# Neural-network predictions for known or invented materials

formula & functional & estimated band gap [eV] \\
\hline
Ni-struvite (NH₄NiPO₄·6H₂O) & ML-HSE06 & 6.1 \\